Machine-learning estimates, not calculations

Crystal & Space group & System & Theory & Binding energy (positive if they attract) (S_O(0) + Cr_i(0) → S_O–Cr_i(0)) [eV] \\
\hline
monoclinic hafnium oxide & P21/c & S_O–Cr_i & surrogate HSE06 & 0.62 \\